Formula & Symmetry & Method & Remark & Result \\
\hline
Fm-3m NiSi2(111) on C2/c ZnSiO3(100) & - & ML-r²SCAN+rVV10 & this method failed a lab check & W$_{sep}$ 1.45 J/m² \\
Cr$_{3}$FeSnGe$_{3}$Au$_{4}$ & P-3m1, #164 & ML-PBEsol & - & ρ(300 K) 46.3 uOhm cm \\
P2$_{1}$/m MoTe$_{2}$(001)/Pnma TiSi(110) & - & ML-r²SCAN+rVV10 & this method failed a lab check & W$_{sep}$ 0.86 J/m² \\
CuNiBa$_{2}$ & R3m, #160 & ML-r2SCAN & - & ρ(300 K) 30.2 uOhm cm \\
Ni(001) on Ta2O5(100) (B-type pentoxide structure) & - & ML-r²SCAN+rVV10 with HSE06 band edges & - & electron Schottky barrier 0.99 eV \\
CuBO$_{3}$ & Pmma, #51 & ML-r²SCAN+U+rVV10 & - & G-modulus 45.0 GPa \\
Im-3m Ta(110)/Fm-3m TiC(100) & - & ML-r²SCAN+rVV10 & this method failed a lab check & W$_{sep}$ 4.19 J/m² \\
Mo3Sb on amorphous ZrO2 & - & ML-r2SCAN & a learned potential made the glass; this method failed a lab check & Φ$_{m}$,eff 4.21 eV \\
solid solution of rhodium in aluminum at a temperature of 650 K & - & ML-r2SCAN & - & intergranular segregation free energy -0.51 eV \\
In$_{2}$AsP(110) with a ZrIr$_{3}$ overlayer & - & ML-r2SCAN & - & interfacial energy σ 0.58 J/m² \\
Mo$_{2}$Sc$_{2}$CeNa$_{5}$S$_{9}$ & P2$_{1}$, #4 & ML-r²SCAN and r²SCAN+rVV10 & - & high-frequency dielectric constant 7.20 \\
C2/m Nb$_{2}$Se(100)/F-43m CuI(110) interface & - & ML-r²SCAN+rVV10 with HSE06 band edges & this method failed a lab check & electron Schottky barrier 1.50 eV \\